# Neural-network predictions for real and hypothetical materials (not simulated directly)

[ML-r2SCAN] Ta₆Si₅(211) slab (space group #72): vacuum work function = 4.24 eV
[ML-r2SCAN+rVV10] In₃Pt₄Sb₂Te₃(011) slab (space group #2): vacuum work function = 4.66 eV
[ML-r2SCAN] nickel monotelluride(101̄1) slab (space group #166): vacuum work function = 4.76 eV
[ML-r2SCAN] Na4Mg4Pb3 (space group I-4m2), (114) surface: vacuum work function = 3.32 eV
[ML-r2SCAN] WScAs₃(010) slab (space group #36): vacuum work function = 4.90 eV
[ML-r2SCAN] Nb2IrGe3 (space group P63/mmc), (10-10) surface: vacuum work function = 4.43 eV
[ML-r2SCAN] GdAl₁₈NiB₁₄Ru₂₁(131) slab (space group #65): vacuum work function = 4.58 eV
[ML-r2SCAN+rVV10] Pb₂CsSe₃(001) slab (space group #71): vacuum work function = 4.28 eV
[ML-r2SCAN+rVV10] BaZnAl (space group Cmcm), (001) surface: vacuum work function = 2.45 eV
[ML-r2SCAN+rVV10] SnSc₃Te(001) slab (space group #11): vacuum work function = 3.29 eV
[ML-r2SCAN] SnGa₁₄In(213) slab (space group #38): vacuum work function = 4.17 eV
[ML-r2SCAN+rVV10] Bi₂Cu₆Fe₃Al₁₃(101̄2) slab (space group #194): vacuum work function = 4.27 eV
[ML-r2SCAN+rVV10] ZnSn2Sb2 (space group R-3m), (11-26) surface: vacuum work function = 4.38 eV
[ML-r2SCAN+D4] CrTaTe₄(010) slab (space group #6): vacuum work function = 4.98 eV
[ML-r2SCAN+D4] LiZrTe2 (space group P-3m1), (10-11) surface: vacuum work function = 3.66 eV
[ML-PBEsol] UTaC2 (space group R-3m), (10-14) surface: vacuum work function = 3.01 eV